Values estimated by a neural network (not simulated directly):

Formula & Space group & Method & Reflectance below the gap \\
\hline
NaLiBi$_2$O$_4$ (sodium lithium bismuth oxide) & P2/c & ML-HSE06 & 0.137 \\
Ba$_6$La$_2$W$_3$O$_{18}$ (barium lanthanum tungsten oxide) & R-3m & ML-HSE06 & 0.115 \\